## GaGeAsTe glass (atomic ratio Ga:Ge:As:Te = 6:13:15:66)
ML-r²SCAN with HSE06's shift results
remark: a learned potential made the glass; this method failed a lab check
estimated Tauc gap: 0.66 eV

## SnAs glass (atomic ratio Sn:As = 92:8)
ML-r²SCAN with HSE06's shift results
remark: a learned potential made the glass; this method failed a lab check
estimated Tauc gap: 0.36 eV